Calculated results with some random noise added

compound & symmetry & system & method & (2+/0) CTL above the VBM [eV] \\
\hline
monoclinic HfO2 & P2_1/c, #14 & Si(Hf)-V(O) & approximate HSE06 & 3.81 \\